Rough figures, taken from calculations and perturbed at random.

For Al₂O₃ with a Mn₃Co overlayer (remark: a learned potential made the glass), approximate r2SCAN gives the unrelaxed Wad as 2.3 J/m².
The short answer is that the approximate r2SCAN association energy (energy cost of separating the pair) for Cl_O³⁺ + Hf_Zr⁰ ⇌ (Cl_O–Hf_Zr)³⁺ for Cl on O's site next to Hf on Zr's site in monoclinic ZrO2 (P21/c) (remark: Cl_O–Hf_Zr(+3) has rearranged away from the named sites; the host may rearrange around Cl_O–Hf_Zr(+3); the host may rearrange around Cl_O(+3)) is 0.08 eV.
What does approximate HSE06 give for the association energy (energy cost of separating the pair) for neutral defects of a nearest-neighbor F_O–F_O pair in magnesia? about 1.03 eV.
For reference, the approximate HSE06 metastable E(0/-) - E_VBM for F on O's site next to a vacancy of Hf in HfSiO4 (I41/amd) is about 0.78 eV.
The approximate HSE06 result for the association energy (energy cost of separating the pair) for Be_Ga⁻ + Mg_Ga⁻ ⇌ (Be_Ga–Mg_Ga)²⁻ of a nearest-neighbor Be_Ga–Mg_Ga pair in gallium(III) nitride is about -0.49 eV.
The entry for a nearest-neighbor Bi_Ge–Bi_Ge pair in germanium records the approximate HSE06 association energy (energy cost of separating the pair) for Bi_Ge⁺ + Bi_Ge⁺ + 2 e⁻ ⇌ (Bi_Ge–Bi_Ge)⁰ as about 0.4 eV.
For GdSi on GaN(10-10) (remark: this method failed its lab check; 4f levels left out), the Schottky barrier height for electrons expected from approximate r²SCAN with HSE06 band edges is 0.94 eV.
For a system consisting of a nearest-neighbor C_O–Cl_O pair in corundum (aluminium oxide) (remark: the host may rearrange around C_O–Cl_O(+3)), the approximate PBE0 association energy (energy cost of separating the pair) for C_O²⁺ + Cl_O⁺ ⇌ (C_O–Cl_O)³⁺ is -0.46 eV.
Turning to a nearest-neighbor C_Si–V_Si pair in β-silicon carbide (remark: C_Si–v_Si can rearrange into a lower defect; v_Si can rearrange into a lower defect), the approximate HSE06 association energy (energy cost of separating the pair) for neutral defects amounts to 0.52 eV.
This section concerns diffusion of the Ni_Ta-V_Ta complex in bcc tantalum metal, whose solute-vacancy binding energy (positive when binding is favorable) in approximate r2SCAN is about 0.38 eV.
Based on approximate r²SCAN+rVV10 with HSE06 band edges, the band offset VBM(In₂Se₃-tet) − VBM(WSi₂N₄) for 1L-WSi₂N₄/1L-In2Se3-tet (remark: this method failed a lab check: barrier for holes) is estimated at about 0.48 eV.
System: N migration by the interstitial mechanism in Al2O3 (C2/m, θ-phase, charge -3); functional: approximate HSE06; ΔEm ([0 1 0] direction): about 1.72 eV.
